Estimates, from a fitted model

For each compound: ML-estimated lattice thermal conductivity [W/(m K)]; ML-estimated characteristic Debye temperature [K]; ML-estimated melting point [K]; ML-estimated volume per atom [Å³]; ML-estimated Young modulus [GPa]
YbBe2Sb2 (ytterbium beryllium antimonide): 6.5 260 1456 21 80
Sr5Ga2Sb6 (strontium gallium antimonide): 0.96 217 1308 32 56
LaCuBi2 intermetallic (P4/nmm): 2.15 183 1285 26 66
Ta0.81CoSb0.85Ge0.15: 2.45 326 1633 16.9 200
As6B3Ho2In: 5.2 301 1456 18.8 110
Na2Al2N3 (sodium aluminum nitride): 8.0 662 1582 12.0 170
Ti0.8Ge0.2Te2: 1.98 193 1218 27 51
AlBa3Lu4O12Sb: 1.49 352 1912 15.0 140